Compound  Space group  Case  Method  Remark  Result
Ti5Co3Cu2SiGe4  Pmn21  -  ML-r2SCAN  -  shear modulus 88 GPa
monolayer WSe2 contacted by Sc(0001)  -  -  ML-r2SCAN+rVV10 with HSE06 band edges  this method failed a lab check  electron barrier 0.69 eV
SrCu2GeSe2S2  C2, no. 5  -  ML-r2SCAN  -  estimated band gap 0.99 eV
Tl4O(CO3)  Pc  -  ML-HSE06  -  estimated band gap 2.34 eV
P42/mnm TiO2(110) on I-42d ZnGeAs2(101)  -  -  ML-r2SCAN+rVV10 with HSE06 band edges  -  valence offset (film less substrate) -2.82 eV
YWN3(010)  Pca21, no. 29  -  ML-r2SCAN  -  ionization potential 5.98 eV
MgIr7Si2  P4/mnc, no. 128  -  ML-r2SCAN  -  bulk modulus 273 GPa
CaGa2S4  Fddd, no. 70  lithium substituting for calcium  ML-r2SCAN with HSE06 band edges  further charges may be stable  transition level above valence band (0/-1) 0.56 eV